These calculated values have been blurred a little, so none is exact.

System: a film of brownmillerite Ba2In2O5(100) on tetragonal Sr3Ti2O7(001); functional: approximate r2SCAN+rVV10 with HSE06 band edges; conduction band offset (Ba2In2O5 relative to Sr3Ti2O7): -0.81 eV.
The lowest total energy found for defects 4.7 Å apart minus that of the nearest pair in the -3 charge state obtained with approximate DFT-r2SCAN for the (V_Ga–N_As) defect complex in zincblende GaAs (F-43m) is 0.55 eV.
With approximate HSE06 (Ansatz, unrelaxed, k points: 2, spin: True), the n-SBH change for Ga substituting for Si in atomic layer 2 of the interface between amorphous Co0.50Si0.50 and Si (site 4, coordinated by 2 Co and 3 Si, sample 1) is about 0.0 eV.
Approximate r2SCAN+rVV10 with HSE06 band edges puts the conduction band offset (Bi2Te2S relative to GeH) for a vertical Bi2Te2S/GeH heterostructure of monolayers at -1.48 eV.
The short answer is that the approximate HSE06 with spin–orbit coupling conduction band offset (Zn0.375Cd0.625S0.0625Se0.9375 relative to ZnTe) for the junction between ZnTe and Zn0.375Cd0.625S0.0625Se0.9375, coherently strained to (001)-oriented ZnTe is -0.94 eV.
Approximate HSE06 with spin–orbit coupling predicts the conduction band offset (AlP relative to GaAs0.125P0.875) for the junction between GaAs1−xPx (x = 0.875) and AlP, coherently strained to (001)-oriented GaP to be about -0.5 eV.
Evaluating the (−/2−) level's depth below the conduction band minimum for the (Y_Zr–Ti_Hf) defect complex in HfZrO4 (Pc, an ordered alloy) with approximate DFT-HSE06 gives about 1.62 eV.
The value we adopt for the approximate r2SCAN+rVV10 with HSE06 band edges conduction band offset (WSi2N4 relative to TiNBr) of a vertical WSi2N4/TiNBr heterostructure of monolayers (remark: unreliable, as it has next to no gap) is about 1.70 eV.
The valence band offset (WS2 relative to Mo0.75W0.25S2) that approximate r2SCAN+rVV10 with HSE06 band edges assigns to Mo0.75W0.25S2 on WS2 (remark: this method failed a lab check: barrier for holes) is 0.2 eV.
For Fe_Al, Fe_Ga or Fe_In at the In0.5Al0.5P/In0.5Ga0.5P(001) interface (1.55×10¹⁴ per cm²), the segregation energy from bulk In0.5Ga0.5P at the approximate DFT-r2SCAN level of theory is about -0.08 eV.
When In_Ge at the a-Ti0.50(Si,Ge)0.50/Si0.5Ge0.5 contact (plane 2, site 3, 2 Ge + 2 Si neighbours, sample 3) is treated with approximate r2SCAN (Ansatz, unrelaxed, spin orbit: False), the n-SBH change is about 0.13 eV.
The segregation energy from bulk Si0.5Ge0.5 for N in place of Ge or Si at the interface of Si0.5Ge0.5 on Si(110) (1.19×10¹⁴ per cm²) (remark: another sort of site lies lower; the alloy is an ordered stand-in), according to approximate DFT-HSE06, is 0.0 eV.
What does approximate r2SCAN with HSE06 band edges give for the φ_Bp of RhSi in contact with ZnO(000-1) (remark: this method failed its lab check)? 2.78 eV.
The short answer is that the approximate DFT-HSE06 E(Al site, 2nd Al0.25Ga0.75As atomic layer) − E(main interface site) for B in place of Al or Ga at the interface of Al0.25Ga0.75As on GaAs(001) (1.56×10¹⁴ per cm²) is about 0.1 eV.
Question: For B replacing Ga or In at the interface of In0.25Ga0.75As grown on GaAs(001) (1.56×10¹⁴ per cm²), what is the band offset shift (In0.25Ga0.75As − GaAs) in approximate DFT-HSE06? Answer: -0.02 eV.
With exchange and correlation described by approximate DFT-HSE06, the site energy when replacing phosphorus in the interior of InP, with the main interface site taken as zero for Sb replacing As or P at the interface of In0.5Ga0.5As grown on InP(001) (1.43×10¹⁴ per cm²) is 0.03 eV.
Density functional theory with approximate r2SCAN+rVV10 with HSE06 band edges puts the φ_Bn for monolayer α-In2Se3 (tetrahedral In down) on Ru(0001) (remark: the sheet didn't stay whole; this method failed a lab check: a barrier's change between two contacts, against spectra) at about 0.2 eV.
The energy of segregation per defect that approximate r2SCAN (Ansatz, on a learned potential's structure, mesh ang: 32) assigns to a Σ11(113) GB in Rh with substitutional B at the compressed site is about -0.09 eV.
